Surrogate-model predictions for materials that may not exist (not first-principles results).

Formula  Space group  Case  Method  Remark  Result
Au4 Hf2 Mg9 Y5  P4/mmm, tetragonal  -  ML-r2SCAN  -  predicted band gap 0.0 eV
Cu1 Hg1 P5 Te3  C2, monoclinic  -  ML-r2SCAN  -  electronic permittivity by r2SCAN 15
Cu1 Pr2 Pt2(010) slab  Cmmm, orthorhombic  -  ML-RPBE  -  adsorption energy of H by RPBE -0.4 eV
a-Al2O3–Zn interface, interfacial oxygen 2 nm⁻²  -  -  ML-r2SCAN  a learned potential made the glass  unrelaxed work of separation 1.8 J/m²
Li3TeO3(OH) bilayer  -  -  ML-r2SCAN+rVV10  this method failed a lab check  work of separation 0.29 J/m²
La3 Ni8 Zn1  R3m, rhombohedral  -  ML-r2SCAN  -  formation energy -0.2 eV/atom
O6 Rb2 Te1 Zr1(01-15) slab  R-3, rhombohedral  -  ML-r2SCAN  -  surface energy 0.9 J/m2
Ge1 In1 Rh1(100) slab  Pmn21, orthorhombic  -  ML-r2SCAN  -  work function 4.4 eV
Ca3Cr on amorphous SiO2  -  -  ML-r2SCAN  a learned potential made the glass  unrelaxed work of separation 3.1 J/m²
La4 O7 S3 Si2  I41/amd, tetragonal  -  ML-r2SCAN  -  electronic permittivity by r2SCAN 4.8
trigonal MgBr2(0001) with a cubic RuAl(100) overlayer  -  -  ML-r2SCAN+rVV10  this method failed a lab check  work of separation 0.5 J/m²
SrCaLa2P2SeS  P-1  -  ML-r2SCAN  -  static dielectric constant 20
Ru2Si contact on AlAs(001)  -  -  ML-r2SCAN  -  interface energy 1.1 J/m²
Ga0.68Al0.32O1.054N0.297 glass  -  -  ML-r2SCAN  a learned potential made the glass  predicted gap with tail states 2.7 eV
a-Ga0.8P0.2O1.7–InAs interface  -  -  ML-r2SCAN with hybrid band edges  a learned potential made the glass; this method failed a lab check  electron barrier 2.2 eV
amorphous Y75N19C6 at 2.309 g/cm³  -  -  ML-r2SCAN+rVV10  a learned potential made the glass  Young's modulus 64 GPa
As2 Be1 Ge1  I-42d, tetragonal  Co_Be defect  ML-r2SCAN with HSE06 band edges  further charges may be stable  transition level above valence band (0/-1) 0.9 eV
Ba2 I1 In1 O6 Te3  Pmma, orthorhombic  -  ML-r2SCAN  -  static dielectric constant 15
ScCo contact on 4H-SiC(0001)  -  -  ML-r2SCAN with HSE06 band edges  this method failed a lab check  electron barrier 1.3 eV
AsOBr bilayer  -  -  ML-r2SCAN+rVV10  this method failed a lab check  work of separation 0.22 J/m²
Sr2Sn  Pnma  Lu on Sr's site  ML-r2SCAN with HSE06 band edges  further charges may be stable  transition level above valence band (+1/0) 0.6 eV
96SiO2·4CaO glass  -  -  ML-r2SCAN with HSE06's shift  a learned potential made the glass; this method failed a lab check  predicted Tauc gap 7.6 eV
Ga1 O4 V1  I41/a, tetragonal  interstitial vanadium  ML-r2SCAN with HSE06 band edges  further charges may be stable  transition level above valence band (0/-1) 3.3 eV
Cd in Al at 900 K  -  -  ML-r2SCAN  -  free energy of segregation to grain boundaries -0.4 eV